{"formula": "Hf3GeS8(1 1 -1) surface", "sg": "C2", "xc": "ML-r²SCAN", "surface energy [J/m2]": 0.33}
{"formula": "BaTl2Te4", "sg": "Cccm", "case": "(011) surface", "xc": "ML-r²SCAN", "ionization energy [eV]": 5.40}
{"formula": "Sr12Si7Sn14Bi2Pt", "sg": "P21/c", "case": "S on Sn's site", "xc": "ML-HSE", "remark": "further charges may be stable", "transition level above valence band (+1/0) [eV]": 0.39}
{"formula": "RhPdGe", "sg": "F-43m", "case": "neutral missing Rh atom (V_Rh), Rh-rich regime", "xc": "ML-r²SCAN", "formation energy [eV]": 1.37}